# Machine-learning estimates for known or invented materials

At the ML-r²SCAN level, Ca2BN2Br (R-3m) (at 300 K) shows a median mean free path of heat-carrying phonons of 19.0 nm.
At the ML-r2SCAN+U level, Ba4CoTaO8 (Cmmm) (at 300 K) shows a median mean free path of heat-carrying phonons of 46 nm.
At the ML-r²SCAN level, A-type terbium(III) oxide (300 K) shows a median mean free path of heat-carrying phonons of 14.5 nm.
According to ML-r²SCAN, magnesium beryllium tin arsenide (MgBeSn<sub>2</sub>As<sub>4</sub>) (I-4) (300 K) has a median mean free path of heat-carrying phonons of 208 nm.
According to ML-r²SCAN, SrGe<sub>4</sub>O<sub>9</sub> (C2) (300 K) has a median mean free path of heat-carrying phonons of 15.9 nm.
At the ML-r²SCAN level, SrPdTeO<sub>6</sub> (P-31c) (300 K) shows a median mean free path of heat-carrying phonons of 36 nm.
At the ML-r²SCAN level, CsK<sub>3</sub>Na<sub>4</sub>Li<sub>4</sub>P<sub>28</sub> (P2<sub>1</sub>2<sub>1</sub>2<sub>1</sub>) (300 K) shows a median mean free path of heat-carrying phonons of 10.6 nm.
At the ML-r²SCAN level, K9Rb3Gd4B8O24 (P21/c) (at 300 K) shows a median mean free path of heat-carrying phonons of 7.4 nm.
At the ML-r2SCAN+rVV10 level, Ca<sub>5</sub>I<sub>6</sub>Cl<sub>4</sub> (I-4m2) (300 K) shows a median mean free path of heat-carrying phonons of 9.2 nm.
At the ML-r2SCAN+U+rVV10 level, francium lithium chloride (FrLiCl<sub>3</sub>) (P6<sub>3</sub>/mmc) (300 K) shows a median mean free path of heat-carrying phonons of 6.9 nm.
According to ML-r²SCAN, Ag<sub>2</sub>Cd(SeO<sub>3</sub>)<sub>2</sub> (R-3m) (300 K) has a median mean free path of heat-carrying phonons of 4.0 nm.
According to ML-r2SCAN+rVV10, P<sub>2</sub>OS<sub>2</sub> (P1) (300 K) has a median mean free path of heat-carrying phonons of 12.3 nm.
According to ML-r2SCAN+rVV10, copper magnesium tin telluride (Cu<sub>2</sub>MgSnTe<sub>4</sub>) (I-42m) (300 K) has a median mean free path of heat-carrying phonons of 117 nm.
According to ML-r²SCAN, Sr<sub>2</sub>Bi<sub>2</sub>O<sub>2</sub>Se<sub>3</sub> (C2/m) (300 K) has a median mean free path of heat-carrying phonons of 9.1 nm.
According to ML-r2SCAN+rVV10, Y5Ag5Te5S3O2 (P21) (at 300 K) has a median mean free path of heat-carrying phonons of 4.4 nm.
According to ML-r2SCAN+rVV10, half-Heusler lithium zinc antimonide (300 K) has a median mean free path of heat-carrying phonons of 35.0 nm.
According to ML-r²SCAN, Ca<sub>3</sub>Ta<sub>6</sub>Ge<sub>4</sub>O<sub>26</sub> (P-62m) (300 K) has a median mean free path of heat-carrying phonons of 1.83 nm.
At the ML-r²SCAN level, Sr<sub>7</sub>Tl<sub>7</sub>SbBr<sub>24</sub> (P321) (300 K) shows a median mean free path of heat-carrying phonons of 5.5 nm.
At the ML-r2SCAN+rVV10 level, Cs<sub>2</sub>Li<sub>2</sub>SiS<sub>4</sub> (P4<sub>2</sub>/mcm) (300 K) shows a median mean free path of heat-carrying phonons of 22.2 nm.
At the ML-r²SCAN level, Y4Sn2S5O5 (Pnma) (at 300 K) shows a median mean free path of heat-carrying phonons of 16.6 nm.
According to ML-r2SCAN+U, LiMnCrF6 (P321) (at 300 K) has a median mean free path of heat-carrying phonons of 22.7 nm.
At the ML-r²SCAN level, barium platinum iridium oxide (BaPtIrO<sub>6</sub>) (P-31c) (300 K) shows a median mean free path of heat-carrying phonons of 21.9 nm.
At the ML-r²SCAN level, NiGaAlO4 (P4122) (at 300 K) shows a median mean free path of heat-carrying phonons of 257 nm.
According to ML-r²SCAN, Ca9MgMn7Si14S45 (C2/c) (at 300 K) has a median mean free path of heat-carrying phonons of 26.7 nm.